Machine-learning estimates, not calculations

ML-r2SCAN predicts that the -1 state of Bi_int in ZnTe [F-43m] (zinc-blende) has a migration barrier of 1.01 eV.